Be2Hg3B8Te3S23 in Pnma, No. 62; ML-r²SCAN+rVV10 and r²SCAN; electron–LO-phonon coupling constant αe: 1.50
CuInAl4Se8 in P-42m, No. 111; ML-DFT-r2SCAN; electron–LO-phonon coupling constant αe: 0.52